Estimates, from a fitted model

# ML-estimated band gap [eV]; ML-estimated volume per atom [Å^3]; ML-estimated formation enthalpy [eV/atom]; ML-estimated static dielectric constant; ML-estimated bulk modulus B [gigapascals]
W$_{0.5}$Sn$_{0.5}$S$_{2}$: 1.29 21 -0.54 20.5 38.3
Al$_{2}$Te$_{2}$Br$_{7}$: 2.37 34 -0.93 6.8 10.9
CaGaIn$_{0.02}$Al$_{0.98}$Se$_{4}$: 3.12 25 -1.29 10.8 36.7
Bi$_{1.96}$Sb$_{0.04}$Te$_{3}$: 0.17 34 -0.16 129 34.4
Pb0.88Hg0.12Te: 0.27 33 -0.33 283 41.1
Te$_{0.98}$Sb$_{0.02}$: 0.42 34 -0.01 48.5 19.8
KTbTe$_{2}$: 2.23 35 -1.59 11.6 29.6
Ne$_{0.96}$Al$_{0.04}$: 16.98 17.8 -1.63 2.89 2.18
Fe0.17Hf0.4In0.6Se2: 1.09 26 -0.92 18.5 34.8
Ca0.5Cd0.5CO3: 5.37 11.7 -2.03 8.7 90
Al0.99Zn0.01Sb0.99Te0.01: 1.66 29 -0.26 11.9 57
RbEr2K3Se5: 2.53 31 -1.76 9.6 29.1
NaCr$_{0.15}$Fe$_{0.85}$F$_{3}$: 3.66 12.3 -2.72 8.2 64
Sr$_{2}$ZnNi$_{2}$Se$_{2}$O$_{2}$: 1.14 16.8 -1.62 17.4 70
Cs$_{0.7}$K$_{0.3}$EuMo$_{2}$O$_{8}$: 3.24 16.4 -2.54 9.9 56
ErAsV$_{2}$O$_{8}$: 2.60 12.4 -2.58 11.1 126
LiGa$_{0.06}$Al$_{0.94}$C: 2.09 10.5 -0.35 15.0 110
Ag$_{2}$BrO$_{3}$F: 2.98 15.6 -0.32 8.1 37.7
Ba(CaN)$_{2}$: 2.06 21 -0.88 25.2 61
Ag$_{3}$S$_{0.85}$O$_{0.15}$Br: 1.15 22 -0.25 15.7 46.0
Ca$_{2}$Pt$_{2.94}$Sb$_{0.06}$O$_{8}$: 1.85 13.1 -1.55 8.9 125
orthorhombic PbBrCo [Pnma]: 0.85 23 -0.33 20.3 31.4
NdZr$_{3}$Tl$_{6}$Br$_{21}$: 3.11 33 -1.46 14.4 16.3
Cd0.2In0.8Sb0.83Te0.17: 0.33 34 -0.19 16.6 44.9
RbSbSe0.06S1.94: 2.01 30 -0.79 17.0 16.9
SrAu2S2: 2.44 24 -0.94 12.2 44.0
YCu$_{3}$Ir$_{2}$Se$_{2}$O$_{6}$: 1.30 13.7 -1.23 12.3 108
Mg2Si0.3Ge0.7O4: 6.53 10.4 -2.86 7.5 133
Te$_{2}$S$_{0.95}$Se$_{0.05}$O$_{7}$: 3.84 14.3 -1.23 17.1 43.5
Cd$_{0.27}$Mg$_{0.73}$Te: 2.76 33 -0.90 8.1 39.2
Sc$_{0.85}$Fe$_{0.15}$PO$_{4}$: 3.77 12.5 -3.06 9.1 98
K3Ta2S9: 2.35 26 -1.08 9.0 17.6